Surrogate-model predictions

estimated r2SCAN+rVV10 predicts that P63/mmc Tm(0001) on P63/mmc Ti2GaN(0001) has a work of separation W_sep of 3.5 J m⁻².
estimated r2SCAN+rVV10 predicts that γ-AgI(110) deposited on orthorhombic InS(100) has a work of separation W_sep of 0.1 J m⁻².
estimated r2SCAN+rVV10 gives cubic TiRu(111) deposited on β-K2SO4(100) (remark: this method failed a lab check: work of separation) a work of separation W_sep of 0.9 J m⁻².
estimated r2SCAN+rVV10 predicts that I4/m Nb4N5(100) on Pnma TiB(210) has a work of separation W_sep of 2.9 J m⁻².
estimated r2SCAN+rVV10 predicts that β-NaFeO2-type MgSiN2(100) with a Mg(0001) overlayer (remark: this method failed its lab check) has a work of separation W_sep of 1.5 J m⁻².
estimated r2SCAN+rVV10 gives P63/mmc Na3P(0001) on P-3m1 Ge2Sb2Te5(0001) a work of separation W_sep of 0.5 J m⁻².
estimated r2SCAN+rVV10 gives hexagonal K3Sb(0001) deposited on hexagonal InGaO3(0001) a work of separation W_sep of 1.2 J m⁻².
estimated r2SCAN+rVV10 predicts that rhombohedral GeTe(11-20) deposited on rhombohedral B6P(10-11) has a work of separation W_sep of 2.4 J m⁻².
estimated r2SCAN+rVV10 predicts that WC-terminated ζ-Fe2N-type W2C(110) with a La(001) overlayer (remark: this method has passed no lab check, and failed one on pairs that react) has a work of separation W_sep of 3.3 J m⁻².
estimated r2SCAN+rVV10 predicts that tetragonal TiAl(001) deposited on tetragonal Pb2ZrTiO6(100) [perovskite (110)] (remark: this method failed a lab check: work of separation) has a work of separation W_sep of 3.1 J m⁻².
estimated r2SCAN+rVV10 gives hexagonal Hf(0001) deposited on monoclinic Pt3Si(10-1) a work of separation W_sep of 5.1 J m⁻².
estimated r2SCAN+rVV10 predicts that cubic CoSi2(111) deposited on orthorhombic InBr(010) (remark: this method failed a lab check: work of separation) has a work of separation W_sep of 0.6 J m⁻².
estimated r2SCAN+rVV10 predicts that cubic ErSb(100) deposited on cubic MgRh2O4(100) (remark: this method failed a lab check: work of separation) has a work of separation W_sep of 3.4 J m⁻².
estimated r2SCAN+rVV10 gives L12 Ni3Si(111) deposited on hexagonal Al5C3N(0001) (remark: this method failed a lab check: work of separation) a work of separation W_sep of 1.9 J m⁻².
estimated r2SCAN+rVV10 gives Pnma LaCrO3(001) on Pnma CaTiO3(100) a work of separation W_sep of 3 J m⁻².
estimated r2SCAN+rVV10 gives Im-3m Li(111) on P63/mmc Re(0001) a work of separation W_sep of 2.5 J m⁻².
estimated r2SCAN+rVV10 predicts that Cu(111) on PtSi(210) (MnP structure) (remark: this method has passed no lab check, and failed one on pairs that react) has a work of separation W_sep of 2.7 J m⁻².
estimated r2SCAN+rVV10 predicts that hexagonal NdGa2(0001) deposited on hexagonal Ti(10-11) has a work of separation W_sep of 3.4 J m⁻².
estimated r2SCAN+rVV10 gives fluorite-type DyH2(111) deposited on orthorhombic YF3(111) (remark: this method failed a lab check: work of separation) a work of separation W_sep of 1.1 J m⁻².
estimated r2SCAN+rVV10 gives trigonal La2O2S(0001) deposited on hexagonal PbI2(0001) a work of separation W_sep of 0.2 J m⁻².
estimated r2SCAN+rVV10 gives Pm-3n Nb3Pt(110) on P63/mmc Zn(0001) a work of separation W_sep of 3.4 J m⁻².
estimated r2SCAN+rVV10 gives cubic MgAu(111) deposited on trigonal Mg4Ta2O9(0001) (remark: this method failed a lab check: work of separation) a work of separation W_sep of 0.9 J m⁻².
estimated r2SCAN+rVV10 gives cubic MnSe(100) deposited on orthorhombic P(010) a work of separation W_sep of 0.4 J m⁻².
estimated r2SCAN+rVV10 predicts that Cmcm HfTe5(010) on P63/mmc Ti3AlC2(0001) has a work of separation W_sep of 2.3 J m⁻².